Cs4 Ge1 S6 Si1 (space group Cm, no. 8), absolute temperature 300 K
functional: ML-r²SCAN+rVV10
isotopically pure κph: 0.39 W/(m·K)

O6 Ta1 Y1 Zr1 (space group Pna2_1, no. 33)
functional: ML-PBE0
remark: without LO-TO splitting
top zone-centre optical mode: 842 cm^-1

magnesium metal (space group Im-3m, no. 229), Sn at infinite dilution
functional: ML-r2SCAN meta-GGA
heat of solution with respect to the pure elemental solute: -0.33 eV

Ag4 Au1 In1 (space group C2/m, no. 12), Au–In antisite pair, charge: 0
functional: ML-r2SCAN meta-GGA
antisite pair formation energy (nearby sites): 0.07 eV